Approximate values: calculated results with some random noise added.

For Ni migration by the interstitial mechanism in AlAs (F-43m, zinc-blende, charge 0), approximate HSE06 gives the barrier to long-range migration in three dimensions as 0.82 eV.
Approximate r2SCAN puts the activation energy of the diffusion coefficient for vacancy-assisted diffusion of substitutional tantalum on tungsten sites in W at 6.16 eV.
Next is migration of the hydrogen interstitial in Mo, where approximate r2SCAN puts the barrier to long-range migration in three dimensions at about 0.41 eV.
The entry for selenium substituted for germanium or silicon at the interface of Si<sub>0.75</sub>Ge<sub>0.25</sub> grown on Si(110) (1.19·10¹⁴ at./cm²) (remark: the alloy is an ordered stand-in) records the approximate r2SCAN substitutional impurity energy in the second atomic plane of silicon, referenced to the principal interface site as 0.10 eV.
Approximate HSE06 | a complex of germanium replacing aluminum and a hydrogen interstitial in AlN | metastable (+1/0) level's depth below the conduction band minimum | 3.90 eV
If you need the binding energy E<sub>b</sub> (neutral defects, > 0 is attractive) for a complex of indium replacing gallium and indium replacing gallium in GaN, approximate HSE06 gives -0.1 eV.
The entry for a complex of tellurium replacing phosphorus and tellurium replacing phosphorus in GaP (remark: the host may rearrange around Te_P–Te_P(0)) records the approximate HSE06 binding energy E<sub>b</sub> (neutral defects, > 0 is attractive) as about 0.16 eV.
System: a complex of carbon replacing oxygen and an oxygen monovacancy in orthorhombic HfO<sub>2</sub> (Pca2<sub>1</sub>) (remark: the host may rearrange around C_O–v_O(+8); C_O–v_O(+8) may not be converged; the host may rearrange around C_O–v_O(+6); C_O–v_O(+6) may not be converged); functional: approximate r2SCAN; (+8/+6) level relative to the valence band maximum: about 0.9 eV.
Method: approximate r2SCAN; property: relative energy (Ga site in bulk-like GaN vs. main interface site); structure: Ga- or In-site Al at the In<sub>0.25</sub>Ga<sub>0.75</sub>N-on-GaN(0001) interface (2.85·10¹⁴ at./cm²); value: about 0.11 eV.
This section concerns HfSeS/MoSSe bilayer (remark: this method failed a lab check: barrier for holes), whose VBO (bottom layer relative to the top layer) in approximate r2SCAN+rVV10 with HSE06 band edges is 0.26 eV.
Method: approximate r2SCAN (Ansatz, on a learned potential's structure, coarse mesh); property: segregation energy per point defect; structure: a Σ5(310) grain boundary in Cu with S in hole 1; value: -0.77 eV.
Result for a complex of tungsten replacing hafnium and an oxygen self-interstitial in monoclinic HfZrO<sub>4</sub> (Pc, ordered alloy) (remark: W_Hf–O_i(-5) may not be converged; some electrons of W_Hf–O_i(-5) may be the host's own), approximate PBE0 level, (-2/-5) level relative to the valence band maximum: 5.47 eV.
Q: What is the approximate HSE06 binding energy E<sub>b</sub> (neutral defects, > 0 is attractive) for a complex of magnesium replacing indium and molybdenum replacing indium in bixbyite In<sub>2</sub>O<sub>3</sub> (Ia-3)? A: 2.48 eV.
For a system consisting of a complex of zirconium replacing aluminum and a nitrogen monovacancy in AlN, the approximate HSE06 binding energy E<sub>b</sub> (neutral defects, > 0 is attractive) is 2.68 eV.
Based on approximate PBE0, the (0/-1) level relative to the valence band maximum for a complex of yttrium replacing aluminum and yttrium replacing aluminum in α-Al<sub>2</sub>O<sub>3</sub> (R-3c) is estimated at 7.88 eV.
Result for As- or P-site Te at the In<sub>0.5</sub>Ga<sub>0.5</sub>As-on-InP(001) interface (1.43·10¹⁴ at./cm²), approximate HSE06 level, energy for P-site substitution in the second InP atomic layer with respect to the main interfacial site: about 0.06 eV.
Approximate HSE06 | a complex of aluminum replacing zirconium and calcium replacing zirconium in monoclinic ZrO<sub>2</sub> (remark: the host may rearrange around Al_Zr–Ca_Zr(0); the host may rearrange around Ca_Zr(0)) | binding energy E<sub>b</sub> (neutral defects, > 0 is attractive) | about 1.18 eV
